# Approximate values from a learned model for materials that may not exist (not calculations)

Calculations on R-3m RbHoSe2(0001) on F-43m GaSb(100) with ML-r²SCAN+rVV10 (remark: this method failed a lab check) yield a work of separation W$_{sep}$ of 0.3 J/m².